AuO8P2U (space group C2/m, monoclinic), (100) slab, from the bulk band edges | ML-HSE06 | ionization energy: 8.05 eV
S5Tl3 (space group P-1, triclinic), (001) slab, from the bulk band edges | ML-HSE06 | ionization energy: 4.80 eV